Machine-learning estimates, not calculations

4H-SiC (P63mc), P on Si's site next to Zn on C's site; estimated hybrid DFT (HSE06); binding energy (positive if they attract) (P_Si(+1) + Zn_C(+1) → P_Si–Zn_C(+2)) 0.43 eV
monoclinic HfO$_2$, hafnium-site iron next to hafnium-site iron; ML-estimated hybrid DFT (HSE06); binding energy (positive if they attract) (Fe_Hf(0) + Fe_Hf(0) → Fe_Hf–Fe_Hf(0)) 0.33 eV
α-Al$_2$O$_3$ (R-3c), aluminum-site beryllium next to aluminum-site calcium; ML-predicted hybrid DFT (HSE06) (remark: shallow levels aren't counted); transition level above valence band (+2/+1) 0.28 eV
monoclinic Ga$_2$O$_3$, oxygen-site sulfur next to manganese at an interstitial site; ML-hybrid DFT (HSE06) (remark: shallow levels aren't counted); transition level below conduction band (+1/0) 0.58 eV
monoclinic ZrO$_2$, zirconium-site niobium next to zirconium-site niobium; ML-hybrid DFT (HSE06); binding energy (positive if they attract) (between neutral defects) 0.12 eV
cubic In$_2$O$_3$, oxygen-site fluorine next to oxygen-site phosphorus; ML-estimated hybrid DFT (HSE06); binding energy (positive if they attract) (F_O(+1) + P_O(+5) → F_O–P_O(+6)) -1.28 eV
ordered ferroelectric HfZrO$_4$, migration of the argon interstitial, net charge 0; surrogate hybrid DFT (HSE06); migration barrier 1.53 eV
GaN, migration of the oxygen interstitial, doubly negative; surrogate DFT (r2SCAN); migration barrier 1.71 eV